ML-r2SCAN meta-GGA predicts that the Cu host with In solute at T = 900 K has a free energy of solute segregation to grain boundaries of -0.54 eV.

ML-r2SCAN meta-GGA predicts that Ba in Al at 550 K has a free energy of solute segregation to grain boundaries of -2.25 eV.

ML-r2SCAN meta-GGA predicts that the Cu host with Cr solute at T = 650 K has a free energy of solute segregation to grain boundaries of -0.30 eV.

ML-r2SCAN meta-GGA predicts that the Ti host with Ba solute at T = 550 K has a free energy of solute segregation to grain boundaries of -0.62 eV.